Q: What does ML-DD-RSH-CAM give for interstitial H in PtN2S2 [C2/m] (remark: further charges may be stable)?
A: The transition level above valence band (+1/0) is 1.7 eV.

Q: What does ML-HSE06 with spin–orbit coupling give for the junction between Si0.65625Ge0.3125Sn0.03125 and Si0.8125Ge0.1875 on Si(001) (remark: this method failed a lab check)?
A: The electron barrier from the first layer into the second is 0.0 eV.

Q: What does ML-r2SCAN meta-GGA give for the (001) surface of Ba3Al2O6 [I4/mmm] (from the bulk band edges)?
A: The ionization energy is 3.1 eV.

Q: What does ML-r2SCAN meta-GGA give for Ba3Au2Cu2 [C2/m]?
A: The bulk modulus is 32 GPa.

Task: estimate the ML-r2SCAN+rVV10 result for the interface between RuAl (110) and W2C (111) (remark: this method failed a lab check).
Answer: work of separation 3.8 J/m²

Task: estimate the ML-r2SCAN+D4 result for the ordered Bi2Te1.5S1.5(11-20) surface [R3m].
Answer: surface energy 0.5 J/m²

Task: estimate the ML-r2SCAN meta-GGA result for CdHPd2 [R-3m].
Answer: formation energy -0.2 eV per atom

Task: estimate the ML-r2SCAN+rVV10 result for the ZnP2O6(110) surface [P42/mnm].
Answer: ionization energy 8.0 eV

Q: What does ML-RPBE give for the Y4AlZnCuSn(001) surface [P21/m]?
A: The adsorption energy of O by RPBE is -2.3 eV.

Q: What does ML-r2SCAN+rVV10 give for P-421m BaSe3 (100) covered by P4/mmm BaNb4O6 (001) (remark: this method failed a lab check)?
A: The work of separation is 1.0 J/m².

Q: What does ML-r2SCANh give for Li2Be9Si2HgAs10 [I-4]?
A: The electronic permittivity is 9.

Task: estimate the ML model of a dielectric-dependent hybrid with spin–orbit coupling result for LaAl0.25Y0.75O3/KTaO3 on Ba0.5Sr0.5ZrO3(001) (remark: this method failed a lab check).
Answer: hole barrier from the first layer into the second -0.2 eV